# Properties predicted by machine learning for real and hypothetical materials

| Compound | Symmetry | Functional | Shear elastic modulus [GPa] |
|---|---|---|---|
| cesium scandium oxide CsScO$_{2}$ | #19 | ML-r²SCAN | 19.1 |